Rough figures, taken from calculations and perturbed at random.

Going by approximate HSE06 + SOC, the hole barrier from the first layer into the second for In0.8125Al0.1875As0.875Sb0.125/In0.8125Ga0.1875As0.875Sb0.125 on GaSb(001) should be -0.23 eV.
The predicted binding energy (positive if they attract) (between neutral defects) for an Al_Si-Au_Si pair in diamond cubic Si, using approximate HSE06, is 1.89 eV.
For Pm3̄m YMg(100) deposited on Fm3̄m MnS(100) (remark: this method failed a lab check: a barrier's change between two metals on one substrate), the electron barrier at the approximate r2SCAN+rVV10 with HSE06 band edges level of theory is about 0.79 eV.
Our approximate HSE06 estimate of the top of the highest hop in which the guest moves for Zr migration by the vacancy mechanism in SnO2 (P42/mnm, rutile, on Sn's site, paired with a vacancy of Sn, charge -4) is 3.42 eV.
For reference, the approximate HSE06 energy relative to the main interface site (in place of Ga, in the interior of GaN) for substitutional B on the Al or Ga site at the AlN/GaN(0001) heterointerface (2.85×10¹⁴ per cm²) is about -0.05 eV.
Going by approximate HSE06, the migration barrier (within the (0 0 1) plane) for Pt interstitial migration in ZnO (P6₃mc, wurtzite, 1+ charge state, unpaired electrons: 1) should be 0.97 eV.
Our approximate r2SCAN+rVV10 estimate of the work of separation for I4/mmm HfH2(101) on P-3m1 CaMg2As2(0001) (remark: this method failed a lab check: work of separation) is 1.53 J/m².
In this work, the migration barrier (at least along [1 2 -1]) for F migration by the vacancy mechanism in LiTaO3 (R3c, rhombohedral, on O's site, paired with a vacancy of O, charge +1) at the approximate HSE06 level is about 2.28 eV.
The short answer is that the approximate dielectric-dependent hybrid + SOC hole barrier from the first layer into the second for the Sr₀.₅Pb₀.₅Hf₀.₅Ti₀.₅O₃–SrTiO₃ heterointerface on SrTiO₃(001) is 0.99 eV.
In approximate HSE06 + SOC, the electron barrier from the first layer into the second associated with the InₓGa₁₋ₓAs (x = 0.375)–Al₀.₅Ga₀.₅As₀.₇₅Sb₀.₂₅ heterointerface on InP(001) is 0.8 eV.
